tetragonal MoCaSr2O6 (space group I4/m) by ML-r2SCAN -> reflectance in the transparent region below the gap 0.121
orthorhombic Rb9P3WSeO16 (space group Amm2) by ML-r2SCAN -> reflectance in the transparent region below the gap 0.0527
monoclinic Li4Na2Cs3P3Se12 (space group Pm) by ML-r2SCAN and r2SCAN+rVV10 -> reflectance in the transparent region below the gap 0.122
orthorhombic TiGeTe4 (space group Cmc21) by ML-r2SCAN and r2SCAN+rVV10 -> reflectance in the transparent region below the gap 0.352
triclinic Lu7YSr8O20 (space group P-1) by ML-HSE06 -> reflectance in the transparent region below the gap 0.094
orthorhombic AlInSr2O5 (space group Ima2) by ML-r2SCAN -> reflectance in the transparent region below the gap 0.093
orthorhombic Fr4ICl3 (space group Fmm2) by ML-r2SCAN and r2SCAN+rVV10 -> reflectance in the transparent region below the gap 0.0565
Ruddlesden–Popper Cd2Cs3Cl7 by ML-HSE06 -> reflectance in the transparent region below the gap 0.0666